Machine-learning estimates, not calculations

| Compound | Symmetry | System | Theory | Result |
|---|---|---|---|---|
| α-quartz SiO2 | P3221 | 1NN complex of the Ga_Si substitutional defect with Lu on the Si sublattice | estimated HSE06 | binding energy evaluated at the conduction band's bottom -1.18 eV |
| monoclinic HfO2 | P21/c | interstitial Cr next to interstitial Ni | estimated HSE06 | binding energy (positive if they attract) (Cr_i(+2) + Ni_i(+2) → Cr_i–Ni_i(+4)) -0.55 eV |